Machine-learned estimates follow: all values approximate what the named method would give, and none is a calculation or measurement. Some random noise has been added.

Applied to an interface between PtAl2 and Ge(001) containing interstitial Ta (remark: an idealized interface), ML-predicted r2SCAN gives the interfacial segregation energy as -3.75 eV.
If ML-predicted HSE06 is used for the nearest-neighbour configuration of the Na_Ge substitutional defect and substitutional Pd on the Si site in SiGe (F-43m), the resulting binding energy (separated minus paired, all defects neutral) is 2.2 eV.
When an overlayer of Pt(111) on Ni2B(101) (CuAl2 structure) with 9.4 Cl atoms per square nanometre at the buried interface (remark: not checked against measurements) is treated with ML-predicted r2SCAN, the film-substrate work of separation (including relaxation, with the impurity remaining on the surface where it is more stable) is 0.6 J/m2.
As for W on Ge(110) with substitutional Si at the interface (remark: an idealized interface), the segregation energy (minimum dopant energy over interface sites minus its energy within the semiconductor) with ML-predicted r2SCAN comes out at 0.0 eV.
Within ML-predicted HSE06, the neutral-state binding energy for a complex of interstitial Pd and Si at a site normally held by Zr at nearest-neighbour separation in HfZrO4 comes to 2.82 eV.
